Estimated by a model fitted to DFT

ML-r2SCAN+rVV10 run on R-3m RbNdS2(0001) on P-3m1 SrZn2P2(0001) finished: work of separation W_sep = 0.33 J m⁻²
ML-r2SCAN+rVV10 run on P4/mbm Mo3B2(201) on P-43m Cu3TaTe4(110) (remark: this method failed a lab check: work of separation) finished: work of separation W_sep = 1.44 J m⁻²
ML-r2SCAN+rVV10 run on Cmcm Ca3VN3(001) on R-3c NaNO3(0001) finished: work of separation W_sep = 1.36 J m⁻²
ML-r2SCAN+rVV10 run on PrMg(110)/Ta₂B(001) stack finished: work of separation W_sep = 2.89 J m⁻²